Estimates for ideal, clean interfaces

formula & method & remark & ideal work of separation [J m⁻²] \\
\hline
interface between NiAl(110) and La-terminated La2SiO5(010) & ML-r²SCAN+rVV10 & this method failed a lab check: a work of adhesion's change between two substrates & 1.51 \\
Cs2GeF6(111) [Fm-3m] covered by InSe(0001) [P6_3/mmc] & ML-r²SCAN+rVV10 & - & 0.15 \\
ErMg(111) [Pm-3m] covered by HoMg(100) [Pm-3m] & ML-r²SCAN+rVV10 & - & 2.13 \\
Pm-3m TmIn3(100) on P42/mnm Ti2N(111) & ML-r²SCAN+rVV10 & - & 2.89 \\
P-31m Ta2N(0001) on Fm-3m ZrB12(111) & ML-r²SCAN+rVV10 & - & 8.8 \\
ZrO2(111) [Fm-3m] covered by NbPd3(101) [I4/mmm] & ML-r²SCAN+rVV10 & this method failed a lab check: work of separation & 1.97 \\
interface between Li(110) and MoB(110) & ML-r²SCAN+rVV10 & this method has passed no lab check, and failed one on pairs that react & 2.44 \\
Nb4N5(100) [I4/m] covered by Ta(110) [Im-3m] & ML-r²SCAN+rVV10 & - & 4.06 \\
KYS2(10-11) [R-3m] covered by TiIr3(100) [Pm-3m] & ML-r²SCAN+rVV10 & this method failed a lab check: work of separation & 1.6 \\
P63/mmc Ru(10-10) on P63/mmc Zr(10-10) & ML-r²SCAN+rVV10 & - & 5.51 \\
RuAl(110) [Pm-3m] covered by Tl(0001) [P6_3/mmc] & ML-r²SCAN+rVV10 & - & 2.03 \\
Cmcm ZrSi2(010) on P63/mmc Ti3AlC2(0001) & ML-r²SCAN+rVV10 & - & 5.2 \\
K3Sb(0001) [P6_3/mmc] covered by Ba4Ta2O9(0001) [P6_3/m] & ML-r²SCAN+rVV10 & - & 0.8 \\
P6322 Ni3N(0001) on Pm-3n W(111) & ML-r²SCAN+rVV10 & - & 5.45 \\
P-3m1 BaMg2P2(0001) on I-42d SiO2(110) & ML-r²SCAN+rVV10 & - & 1.91 \\
interface between Mo(110) and TiAl-terminated Ti3AlC(001) & ML-r²SCAN+rVV10 & this method has passed no lab check, and failed one on pairs that react & 3.86 \\